orthorhombic CaSr₃O₄ (No. 65), (111) slab, from the bulk band edges; ML-r²SCAN; valence band maximum below the vacuum level 3.88 eV
rhombohedral Bi₆WO₁₂ (No. 148), Bi antisite on the W site; ML-DD-RSH-CAM (remark: further charges may be stable); donor level (1+/0) above E_v 0.76 eV